Surrogate-model predictions for known or invented materials (not first-principles results).

When the β-Al<sub>0.5</sub>In<sub>0.25</sub>Ga<sub>1.25</sub>O<sub>3</sub>/β-Al<sub>1.5</sub>Ga<sub>0.5</sub>O<sub>3</sub> heterojunction, pseudomorphic on β-Al<sub>0.75</sub>In<sub>0.25</sub>GaO<sub>3</sub>(010) is calculated with an ML model of a dielectric-dependent hybrid+SOC (remark: this method failed a lab check), the hole barrier from the first layer into the second is 0.2 eV.
We ran an ML model of a dielectric-dependent hybrid+SOC on NaSbO3/BaSn0.5Ti0.5O3 on GdScO3(001) (remark: this method failed a lab check) and found that its hole barrier from the first layer into the second is -0.5 eV.
When PbHf0.75Sn0.25O3/SrZr0.5Hf0.5O3 on LaScO3(001) is calculated with an ML model of a dielectric-dependent hybrid+SOC (remark: this method failed a lab check), the hole barrier from the first layer into the second is 1.2 eV.
When the β-Al<sub>1.5</sub>In<sub>0.5</sub>O<sub>3</sub>/β-Al<sub>0.5</sub>In<sub>0.25</sub>Ga<sub>1.25</sub>O<sub>3</sub> heterojunction, pseudomorphic on β-Ga<sub>2</sub>O<sub>3</sub>(010) is calculated with an ML model of a dielectric-dependent hybrid+SOC (remark: this method failed a lab check), the hole barrier from the first layer into the second is -0.3 eV.